* Fm-3m Ir(110) on F-43m ThNiSn(110): ML-r2SCAN+rVV10 with HSE06 band edges (remark: this method failed a lab check) electron barrier -0.03 eV
* YSi2 (101) (I41/amd) on ScF3 (100) (Pm-3m), fit 2: ML-r2SCAN+rVV10 with HSE06 band edges (remark: this method failed a lab check) electron barrier 1.47 eV
* Cmcm ZrSi(010) on R3m GeTe(11-20): ML-r2SCAN+rVV10 with HSE06 band edges (remark: this method failed a lab check) electron barrier 0.65 eV
* ScGe2 (010) (Cmcm) on BPO4 (100) (I-4): ML-r2SCAN+rVV10 with HSE06 band edges (remark: this method failed a lab check) electron barrier 2.79 eV
* Ho (10-10) (P63/mmc) on Y2SiTe5 (20-1) (C2/c): ML-r2SCAN+rVV10 with HSE06 band edges (remark: this method failed a lab check; 4f levels left out) electron barrier 0.20 eV
* TiGe2 (111) (Fddd) on LiH (100) (Fm-3m): ML-r2SCAN+rVV10 with HSE06 band edges (remark: this method failed a lab check) electron barrier 2.36 eV
* SrRuO3 (100) (Pnma) on Sb2Se3 (100) (Pnma): ML-r2SCAN+rVV10 with HSE06 band edges (remark: this method failed a lab check) electron barrier 0.40 eV
* Au (110) (Fm-3m) on Li2Se (111) (Fm-3m): ML-r2SCAN+rVV10 with HSE06 band edges (remark: this method failed a lab check) electron barrier 1.89 eV
* NbAu2 (10-10) (P6/mmm) on BeTe (100) (F-43m), fit 2: ML-r2SCAN+rVV10 with HSE06 band edges (remark: this method failed a lab check) electron barrier 1.63 eV
* ScAs (100) (Fm-3m) on NaNO3 (0001) (R-3c): ML-r2SCAN+rVV10 with HSE06 band edges (remark: this method failed a lab check) electron barrier 0.82 eV
* In (110) (I4/mmm) on LaAsTe (001) (Pnma): ML-r2SCAN+rVV10 with HSE06 band edges (remark: this method failed a lab check) electron barrier 0.02 eV
* Nb3Pt (111) (Pm-3n) on Ca2Nb2O7 (110) (Fd-3m): ML-r2SCAN+rVV10 with HSE06 band edges (remark: this method failed a lab check) electron barrier 0.35 eV
* Fm-3m PrH2(111) on P3121 GaPO4(0001): ML-r2SCAN+rVV10 with HSE06 band edges (remark: this method failed a lab check; 4f levels left out) electron barrier 1.49 eV
* Pnma IrGe(001) on P63mc AlN(10-10): ML-r2SCAN+rVV10 with HSE06 band edges (remark: this method failed a lab check) electron barrier 3.04 eV
* YSi2 (001) (I41/amd) on ScPdSb (110) (F-43m): ML-r2SCAN+rVV10 with HSE06 band edges (remark: this method failed a lab check) electron barrier 0.39 eV
* Al (100) (Fm-3m) on Gd3GaO6 (110) (Cmc21): ML-r2SCAN+rVV10 with HSE06 band edges (remark: this method failed a lab check; 4f levels left out) electron barrier 1.39 eV